Estimated by a model fitted to DFT

We ran ML-predicted r2SCAN+rVV10 on the Al(100)/Nb2C(011) interface and found that its work of separation is 3.1 J/m².